A fitted model's guesses for possibly hypothetical materials:

ML-r2SCAN run on a-Mg27Ti19N54 (remark: a learned potential made the glass; the modulus is about 15% above a fully relaxed glass's) finished: modulus of elasticity = 141 GPa